Surrogate-model predictions for possibly hypothetical materials (not calculations):

| crystal | space group | functional | absolute value of the hydrostatic piezoelectric charge coefficient [pC/N] |
|---|---|---|---|
| BeGa2GeN4 | I-42m | ML-r²SCAN | 0.00 |